Surrogate-model predictions

* P-6m2 NbN(10-11) on I4/mcm TlInTe2(110): estimated r²SCAN+rVV10 (remark: this method failed a lab check: work of separation) work per unit area to separate the interface into two free surfaces 2.24 J m⁻²